Machine-learning estimates, not calculations

We ran estimated HSE06 on a complex of B in place of one Si atom and a F_i interstitial in 4H-SiC and found that its pair binding energy (B_Si(-1) + F_i(+1) → B_Si–F_i(0)) is 1.92 eV.